Estimated by a model fitted to DFT

Calculations on the 0 state of the interstitial Be atom in WS2 (P63/mmc) (bulk 2H) with surrogate r2SCAN yield a diffusion barrier of 0.88 eV.

With surrogate r2SCAN, we obtain for N_O + V_O complex [+1] in HfO2 (P21/c) (monoclinic) a long-range migration barrier of 2.26 eV.

With estimated r2SCAN, we obtain for Fe(i) in charge state +2 in SnO2 (rutile) a migration barrier of 0.64 eV.

With ML-predicted r2SCAN, we obtain for C migration by the interstitial mechanism in SnO (P4/nmm) (tetragonal, charge 0) a migration barrier of 1.37 eV.

Calculations on Si_O + V_O complex carrying total charge 0 in Al2O3 (C2/m) (θ-phase) with ML-estimated HSE06 yield an activation energy for migration of 3.31 eV.

With estimated r2SCAN, we obtain for P migration by the vacancy mechanism in Nb (Im-3m) (bcc, on Nb's site, paired with a vacancy of Nb) a migration enthalpy of 1.06 eV.

Calculations on Al atom at an interstitial site in charge state +1 in ZrSiO4 (I41/amd) (zircon-type) with ML-estimated r2SCAN yield an energy barrier for diffusion (excluding formation) of 1.18 eV.

With estimated r2SCAN, we obtain for migration of interstitial Al in ZrO2 (P42/nmc) (tetragonal, charge +3) a migration barrier of 2.23 eV.

Calculations on H_Pt + V_Pt complex in Pt (Fm-3m) (fcc) with estimated r2SCAN yield a migration barrier of 0.59 eV.

With ML-predicted HSE06, we obtain for As(i) [-1] in ZnO (P63mc) (wurtzite) a diffusion barrier of 1.17 eV.

With surrogate HSE06, we obtain for mobile interstitial Cu in charge state +2 in SiC (4H) a hopping barrier for long-range diffusion of 1.77 eV.

With ML-predicted r2SCAN, we obtain for mobile interstitial Ta, q = +2 in BAs (F-43m) (zinc-blende) a migration barrier of 2.82 eV.

Calculations on the +1 state of the Ta interstitial in Ge (Fd-3m) (diamond-cubic) with surrogate HSE06 yield a migration energy of 1.57 eV.

With surrogate r²SCAN, we obtain for migration of the vanadium interstitial in BeO (beryllium oxide) (P6_3mc) (wurtzite, +1 charge state) a migration barrier of 1.66 eV.

Calculations on C_O with a neighbouring V_O in charge state +2 in MgO (Fm-3m) (rock-salt) with ML-r2SCAN yield a diffusion barrier of 2.85 eV.

Calculations on mobile interstitial Si, q = +4 in zinc-blende ZnTe with estimated HSE06 yield an energy barrier for diffusion (excluding formation) of 1.49 eV.

Calculations on diffusing Sb interstitials [-1] in fluorite CaF2 with estimated HSE06 yield a migration barrier of 0.69 eV.

With surrogate r2SCAN, we obtain for the -1 state of Br on interstitial sites in LiTaO3 (rhombohedral) a diffusion barrier of 1.09 eV.

Calculations on the O_N–V_N complex in charge state 0 in β-Si3N4 with surrogate r2SCAN yield a migration barrier of 5.11 eV.

With surrogate DFT (r2SCAN), we obtain for diffusion of interstitial vanadium in Ge1 Si1 (F-43m) (ordered zinc-blende, charge state +1) a migration barrier of 1.03 eV.

Calculations on W(Ge) diffusing via V(Ge) with charge -2 in GeO2 (rutile) with estimated HSE06 yield a long-range migration barrier of 3.44 eV.

With ML-estimated r2SCAN, we obtain for the Be_Zn-V_Zn pair [-2] in ZnS (zinc-blende) a long-range migration barrier of 1.54 eV.

With surrogate r2SCAN meta-GGA, we obtain for vanadium migration by the vacancy mechanism in Si (Fd-3m) (diamond-cubic, on Si's site, paired with a vacancy of Si, charge +1) a migration barrier of 1.56 eV.

Calculations on the W interstitial in charge state +4 in GaN (wurtzite) with ML-HSE06 yield an energy barrier for diffusion (excluding formation) of 1.7 eV.